Machine-learning estimates for possibly hypothetical materials (not first-principles results).

* C₁₄H₈N₄S₆ (P-1), 300 K: ML-r²SCAN+rVV10 phonon thermal conductivity of the isotopically pure crystal 1.8 W m-1 K-1
* Na2AgAs (Pnma): ML-DFT-r2SCAN isotope-pure κph at T = 300 K, averaged over directions (BTE, r2SCAN) 1.2 W m-1 K-1